At the ML-r²SCAN level, Ag₂ZnNi₃ (space group P4/mmm) shows a ρ·λ of 9.2 ×10⁻¹⁶ Ω m².

According to ML-r²SCAN, CuLi4Rh (space group F-43m) has a ρ·λ of 14.1 ×10⁻¹⁶ Ω m².